Surrogate-model predictions for possibly hypothetical materials (not calculations):

Ir(111) on In2O3(11−20) (corundum structure) | ML-r2SCAN+rVV10 (remark: this method failed a lab check) | work of interfacial separation per unit area 1.85 J m⁻²
W6Nb [I4/mmm, #139] | ML-r2SCAN meta-GGA | bare plasma frequency ω_pl 6.65 eV
a-SiO2/(Th,Sn)O_x/a-HfO2 (Th:Sn = 75:25 in the interlayer) | ML-r2SCAN meta-GGA (remark: a learned potential made the glass; this method failed a lab check; the HfO2 is largely crystalline) | V_t shift -0.326 V
Rh3Zr [Pm-3m, #221], (Rh_Zr + Zr_Rh) defect complex, charge: 0 | ML-r2SCAN meta-GGA | formation energy of a close antisite pair 2.65 eV
Bi2Co3Fe3(010) slab [C2/m, #12] | ML-r2SCAN meta-GGA | work function φ 4.17 eV
double-layer V3Br8 | ML-r2SCAN+rVV10 (remark: this method failed a lab check) | separation work 0.215 J m⁻²
amorphous Si95Ni5 oxide | ML-r2SCAN meta-GGA (remark: a learned potential made the glass) | low-frequency dielectric constant 3.88
ScPtAg3 [P21/m] | ML-r2SCAN meta-GGA | heat of formation -0.41 eV per atom
Cr3Mn21Mg4P16 [Immm, #71] | ML-r2SCAN meta-GGA | estimated band gap 0.00 eV
ZnLa2RaO5 [I4/mcm, #140] | ML-r2SCAN meta-GGA | valence-band hole effective mass 1.58 m_e
Zr2NP2 [P63/mmc, #194] | ML-r2SCAN meta-GGA | heat of formation -1.27 eV per atom
AuNi9Ta2 [P-3m1, #164] | ML-r2SCAN+rVV10 | estimated band gap 0.00 eV